Machine-learning estimates, not calculations

compound; symmetry; case; theory; migration barrier [eV]
zinc-blende ZnS; F-43m; V_Zn-mediated Zr_Zn diffusion, q=0; estimated DFT (r2SCAN); 1.56
ZrO2; P42/nmc; Fe migration by the interstitial mechanism, tetragonal, charge 0; estimated DFT (r2SCAN); 1.09
3C-SiC; F-43m; V_Si-mediated S_Si diffusion, q=+2; ML-estimated DFT (r2SCAN); 6.21
ZnSe; -; V_Se-mediated F_Se diffusion, q=+3; ML-estimated hybrid DFT (HSE06); 1.51
Y3Al5O12; Ia-3d; Sn migration by the interstitial mechanism, garnet, charge +4; surrogate DFT (r2SCAN); 1.65
GaSb; -; V_Ga-mediated Ag_Ga diffusion, q=-2; surrogate hybrid DFT (HSE06); 1.63